Calculated results with some random noise added

Hf0.5Zr0.5O2 in hafnia's polar orthorhombic form, with Hf and Zr in alternate (001) planes, substitutional Al on the Zr sublattice paired with W in place of one Hf atom | approximate HSE06 | E_B (neutral) 3.22 eV
monoclinic HfO2, nearest-neighbour configuration of Zr at a site normally held by Hf and a single Sr atom replacing Hf | approximate HSE06 (remark: the host may rearrange around Sr_Hf(0)) | E_B (neutral) -0.25 eV
4H-SiC, C vacancy directly beside one Cl atom in place of a host C atom | approximate HSE06 (remark: Cl_C–v_C(+5) may not be converged) | binding energy (attraction positive) for Cl_C(+3) + v_C(+2) → Cl_C–v_C(+5) -1.45 eV